Estimates, from a fitted model

"I4/mmm Rb2CuCl2.06Br1.94","ML-estimated c lattice parameter","16.45 Å"
"Mg1.94Ba0.06AgAlS4 (I-42m)","ML-estimated bandgap","3.75 electron volts"
"Na₂VCuS₄","ML-estimated bandgap","0.78 electron volts"
"KNiSb₃O₉ (R3)","ML-estimated lattice constant a","6.158 Å"
"Co₂PH₄CS₃N","ML-estimated ionisation energy","7.37 eV"
"RbYSe₂","ML-estimated volume per atom","30.3 Å³"
"Ge2Te2As2Se3","ML-estimated bandgap","0.85 electron volts"
"zirconium oxydifluoride","ML-estimated melting temperature","2003 K"